Surrogate-model predictions

Y2C(0001) (R-3m)/KCl(100) (Fm-3m) stack by estimated r2SCAN+rVV10 (remark: this method failed a lab check: work of separation) → W_sep 0.28 J/m^2
Fm-3m K2Te(110) on Pnma Sb2Se3(100) by estimated r2SCAN+rVV10 → W_sep 0.34 J/m^2
CuAlO2(01-12) (R-3m)/AgAlS2(101) (I-42d) stack by estimated r2SCAN+rVV10 → W_sep 1.21 J/m^2
P63/mmc Co(0001) on F-43m ScNiSb(110) by estimated r2SCAN+rVV10 (remark: this method failed a lab check: work of separation) → W_sep 2.91 J/m^2
HfSi(210) (Pnma)/Na(110) (Im-3m) stack by estimated r2SCAN+rVV10 → W_sep 0.97 J/m^2
Mo2GaC(0001) (P6_3/mmc)/MoSe2(0001) (P6_3/mmc) stack by estimated r2SCAN+rVV10 (remark: this method failed a lab check: work of separation) → W_sep 1.47 J/m^2
FeSi(100) (P2_13)/YF3(010) (Pnma) stack by estimated r2SCAN+rVV10 → W_sep 0.7 J/m^2
Pnma SrCaSi(100) on P-3m1 SrMg2Sb2(10-11) by estimated r2SCAN+rVV10 → W_sep 0.98 J/m^2